Machine-learning estimates, not calculations

[surrogate r2SCAN] BN, +2 state of Ru(i), zinc-blende: long-range migration barrier = 3.27 eV
[ML-r2SCAN] HfO2 (Pca21), Ag migration by the interstitial mechanism, polar orthorhombic, charge +2: migration enthalpy = 1.71 eV